# A fitted model's guesses for possibly hypothetical materials

Rh(111) on WC-ended W2C(110) (ζ-Fe2N structure) by ML-r²SCAN+rVV10 (remark: this method failed a lab check) => interfacial work of separation 4.9 J m-2
amorphous GeMgOx (Ge:Mg = 69:31) by ML-r²SCAN+rVV10 (remark: a learned potential made the glass) => E_form -2.1 eV per atom
Ba7Cl2F12 (P-6, #174) by ML-r²SCAN, quasi-harmonic to first order => αV/3 at 300 K (r2SCAN) 22 ppm/K
Ru3Sr on amorphous ZrO2 by ML-r2SCAN (remark: a learned potential made the glass; this method failed a lab check) => effective metal work function 3.6 eV
junction between InAs and Zn0.4375Mg0.5625Se, strained to GaSb (001) by ML-HSE06 with spin–orbit coupling (remark: this method failed a lab check) => conduction band offset Ec(Zn0.4375Mg0.5625Se) − Ec(InAs) 1.1 eV
CdAsSb (P1), neutral As vacancy, As-rich by ML-r²SCAN+rVV10 => E_f 1.3 eV
Si2TeS3 (P2221) by ML-r²SCAN+rVV10 => modulus of elasticity in shear 20 GPa
monolayer HfS2 supported on IrTe2 by ML-r²SCAN+rVV10 with HSE06 band edges (remark: this method failed a lab check) => barrier height ΦBn 0.3 eV
Mg3La/Si (100) stack, with Au segregated at the interface by ML-r²SCAN with HSE06 band edges (remark: this method failed a lab check) => barrier height ΦBn 0.2 eV
amorphous Si-B-Ba-La-O-N (cation ratio Si:B:Ba:La = 82:9:6:3, N/(N+O) = 0.22) by ML-r²SCAN+rVV10 (remark: a learned potential made the glass) => mass density (ρ) 2.8 g cm⁻³
Pd-Ca compound PdCa4 (P4/mmm, #123) by ML-r2SCAN => modulus of elasticity in shear 14 GPa
KTb2AgS4 (P21/c) by ML-r2SCAN (remark: 4f levels left out) => predicted band gap 1.9 eV